Estimated by a model fitted to DFT

Crystal  Symmetry  Case  Method  Remark  Result
quartz (SiO2)  P3_221  hafnium substitutional on silicon complexed with a tellurium substitutional on oxygen (Hf_Si–Te_O)  ML-HSE06  shallow levels aren't counted  transition level ε(2+/3+) measured from the VBM 0.58 eV
4H-SiC  -  tellurium substitutional on carbon complexed with a vanadium substitutional on carbon  surrogate HSE06  shallow levels aren't counted  transition level ε(1+/2+) measured from the VBM 1.78 eV